These calculated values have been blurred a little, so none is exact

Crystal & Space group & System & Functional & Remark & Result \\
\hline
HfO2 & Pca21 & complex of Zr on the Hf sublattice and one Ta atom in place of a host Hf atom at nearest-neighbour separation & approximate HSE06 & - & binding energy (positive if they attract) (between neutral defects) 0.28 eV \\
cubic BN & - & Ta(i) in the +2 charge state, unpaired electrons: 1 & approximate r2SCAN & - & migration barrier (in all three dimensions) 2.07 eV \\
beta-Si3N4 & - & nearest-neighbour pair of C occupying one Si site and one Ti atom in place of a host Si atom & approximate HSE06 & some electrons of C_Si–Ti_Si(-4) may be the host's own; C_Si–Ti_Si(-4) may not be converged & transition level above valence band (-3/-4) 5.36 eV \\
silicon & - & Sn_Si-Co_i complex & approximate HSE06 & - & binding energy for E_F pinned at the conduction band's bottom 0.24 eV \\
wurtzite AlN & P63mc & C_N-Li_Al pair & approximate HSE06 & C_N–Li_Al(+4) can rearrange into a lower defect; C_N–Li_Al(+4) may not be converged; C_N–Li_Al(+3) can rearrange into a lower defect; C_N–Li_Al can rearrange into a lower defect & transition level above valence band (+4/+3) 0.69 eV \\
hafnon, HfSiO4 & - & nearest-neighbour configuration of substitutional B on the Si site and the Ti-on-Hf substitution & approximate HSE06 & - & ε(-2/-3) above the valence band maximum 6.57 eV \\
α-Al2O3 & - & interstitially diffusing Ru [+2] & approximate HSE06 & At the highest saddle the closed shell isn't the lowest electronic state & long-range migration barrier (along [0 0 1]) 3.88 eV \\
zinc-blende InP & - & interstitial Ta atoms [+4], unpaired electrons: 1 & approximate r2SCAN & - & kinetic barrier to long-range diffusion (in all three dimensions) 1.71 eV \\
orthorhombic Si2N2O & - & vacancy on the N site & approximate HSE06 & v_N(0) can rearrange into a lower defect; v_N can rearrange into a lower defect & ε(+1/0) referenced to the valence band edge 3.41 eV \\
bixbyite In2O3 & Ia-3 & Al_In-Si_In pair & approximate HSE06 & - & Fermi-level-dependent binding energy at the conduction band's bottom -0.13 eV \\
CaF2 & - & +1 state of the interstitial Ga atom, fluorite-type & approximate HSE06 & - & kinetic barrier to long-range diffusion (in all three dimensions) 2.13 eV \\
monoclinic ZrO2 & - & one Cl atom in place of a host O atom next to Nb on the Zr sublattice & approximate HSE06 & the host may rearrange around Cl_O(+3) & fixed-charge binding energy for Cl_O(+3) + Nb_Zr(+1) → Cl_O–Nb_Zr(+4) -0.5 eV \\
fcc Ag & - & vacancy-assisted Re on Ag sites (with V_Ag) & approximate r2SCAN & The lowest form has the vacancy as far from the guest as the definition allows, so they may repel, and be kept together only by the definition & kinetic barrier to long-range diffusion (in all three dimensions) 1 eV \\
ZnS & - & +1 state of Sb atom at an interstitial site, zinc-blende & approximate r2SCAN & - & energy barrier for diffusion (excluding formation) (in all three dimensions) 0.98 eV \\
zinc-blende GaSb & F-43m & nearest-neighbour pair of a single Te atom replacing Sb and an extra H atom between lattice sites & approximate HSE06 & the host may rearrange around Te_Sb–H_i(0); the host may rearrange around H_i(-1) & binding energy for E_F pinned at the conduction band's bottom 1.16 eV \\
HfZrO4 & Pc & nearest-neighbor pair of substitutional Sc on the Hf sublattice and F substituting for O, an ordered alloy & approximate HSE06 & - & binding energy (positive if they attract) (F_O(+1) + Sc_Hf(0) → F_O–Sc_Hf(+1)) 0.68 eV \\